ML-r2SCAN+rVV10 shifted to the HSE06 gap predicts that AgRb2Cd2Cl7 [I4/mmm] has a no(589 nm) of 1.79.
ML-r2SCAN+rVV10 shifted to the HSE06 gap predicts that KPuCl4 [P-42m] has a no(589 nm) of 1.73.